# Surrogate-model predictions for real and hypothetical materials

Calculations on Ba2Cu6Ti [P6/mmm, hexagonal] with ML-DFT-r2SCAN yield an intensity reflection coefficient at 450 nm of 49.0 %.

Calculations on LiO6Pd2Sc [P21/c, monoclinic] with ML-DFT-r2SCAN yield a r2SCAN E_g w/o SOC of 1.47 eV.